These calculated values have been blurred a little, so none is exact

crystal, symmetry, case, functional, remark, result
4H-SiC, -, extra N atom between lattice sites directly beside a single P atom replacing Si, approximate HSE06, N_i can rearrange into a lower defect, neutral-state association energy 2.37 eV
BN, F-43m, O_N-V_B pair, approximate HSE06, -, charge-neutral pair binding energy 5.84 eV
wurtzite AlN, -, one Mg atom in place of a host Al atom with the N monovacancy as its nearest neighbour, approximate HSE06, -, E_B (neutral) 5.05 eV
germanium, -, nearest-neighbor pair of interstitial fluorine and indium replacing a germanium atom, approximate HSE06, -, pair binding energy at total charge 0 0.47 eV
β-Ga2O3, C2/m, In on Ga's site next to a vacancy of Ga, approximate HSE06, In_Ga–v_Ga can rearrange into a lower defect; v_Ga can rearrange into a lower defect, fixed-charge binding energy for In_Ga(0) + v_Ga(-1) → In_Ga–v_Ga(-1) 0.09 eV
alpha-Al2O3, R-3c, Zr at a site normally held by Al and the La_Al substitutional defect side by side, approximate HSE06, -, stabilization energy of the pair in La_Al(0) + Zr_Al(+1) → La_Al–Zr_Al(+1) 0.2 eV
YF3, Pnma, "migration of interstitial B, orthorhombic, charge -1, unpaired electrons: 2", approximate r2SCAN, "In HSE06 the form with 0 unpaired electrons is 0.13 eV lower, and its own barrier is 1.29 eV", migration barrier (within the (1 0 0) plane) 1.31 eV
monoclinic ZrO2, P21/c, Ta occupying one Zr site next to Cl at a site normally held by O, approximate HSE06, -, E(+4/+2) − E_VBM 0.46 eV
m-HfO2, -, N on O's site next to Nb on Hf's site, approximate HSE06, the host may rearrange around N_O–Nb_Hf(+4), transition level above valence band (+4/+3) 1.31 eV
zinc-blende GaAs, -, first-neighbour pair formed by substitutional As on the Ga site and As at a site normally held by Ga, approximate HSE06, -, binding energy for As_Ga(+1) + As_Ga(+2) → As_Ga–As_Ga(+3) -0.46 eV
zinc-blende BAs, -, nearest-neighbor pair of Be at a B site and substitutional Be on the B sublattice, approximate HSE06, -, E_B (neutral) 0.04 eV
bixbyite Sc2O3, -, "zirconium in place of one scandium atom next to an extra, interstitial hydrogen atom", approximate HSE06, -, pair binding energy (Zr_Sc(+1) + H_i(-1) → Zr_Sc–H_i(0)) 0.77 eV
α-quartz SiO2, P3221, Ga on Si's site next to Hf on Si's site, approximate HSE06, Ga_Si–Hf_Si(-1) is lower with its parts further apart, reaction energy gain for Ga_Si(-1) + Hf_Si(0) → Ga_Si–Hf_Si(-1) -0.39 eV
MgO, Fm-3m, vacancy left by a missing O atom next to a single Mg vacancy, approximate HSE06, -, binding energy for v_Mg(-2) + v_O(+2) → v_Mg–v_O(0) 2.22 eV
alpha-GaN, -, C occupying one Ga site with one B atom in place of a host Ga atom as its nearest neighbour, approximate HSE06, -, fixed-charge binding energy for B_Ga(0) + C_Ga(+2) → B_Ga–C_Ga(+2) 0.87 eV
B4 ZnO, -, Sn substituting for Zn beside an In atom occupying a Zn site, approximate HSE06, -, binding energy (positive if they attract) (Fermi level at the conduction band's bottom) 0.34 eV
GeO2, P3121, "S migration by the interstitial mechanism, α-quartz, charge 0", approximate r2SCAN, -, diffusion barrier (along [0 0 1]) 0.78 eV
La2O3, P-3m1, "vacancy-assisted Ti on La sites (with V_La) with charge -2, hexagonal", approximate r2SCAN, -, long-range migration barrier (within the (0 0 1) plane) 2.49 eV
InGaZnO4, P2/m, "vacant O site next to Si at a site normally held by Ga, an ordered alloy", approximate HSE06, -, energy gain upon Si_Ga(+1) + v_O(+2) → Si_Ga–v_O(+3) -0.62 eV
cuprite Cu2O, -, H_i interstitial beside sodium substituting for copper, approximate HSE06, -, equilibrium binding energy at mid-gap 0.17 eV
bulk 2H-WS2, -, C-on-S substitution directly beside one Ta atom in place of a host W atom, approximate HSE06, -, (-1/-2) level measured from the valence band maximum 0.64 eV
SiGe, F-43m, "Pt migration by the interstitial mechanism, ordered zinc-blende, charge 0", approximate r2SCAN, -, activation energy for migration (in all three dimensions) 0.23 eV
rutile TiO2, P42/mnm, nearest-neighbor pair of a hydrogen atom at an interstitial site and a hydrogen interstitial, approximate HSE06, sensitive to the host's soft mode, binding energy (positive if they attract) (H_i(+1) + H_i(+1) → H_i–H_i(+2)) -0.07 eV
CuAu-I ordered InGaAs2, P-4m2, "nearest-neighbor pair of Te substituting for As and a Si_In substitution, an ordered alloy", approximate HSE06, -, binding energy (Fermi level at mid-gap) -0.56 eV